Estimates, from a fitted model

# ML-estimated fundamental gap [electron volts]; ML-estimated average atomic volume [Å³ per atom]
Ba2.4Mg0.6TeSe2 | 2.78 34.3
Mg0.96Fe0.04Se | 3.65 20.7
TbAgTe2 | 1.15 29.1
Rb2TeBr0.48Cl5.52 | 2.42 30.5
Na3WCl0.85Br0.15O4 (P4/nmm, tetragonal) | 4.97 17.00
TlSbAs2S6 | 1.89 24.5
BaErBO4 | 5.70 13.77
Mn7GeO12 | 1.68 10.29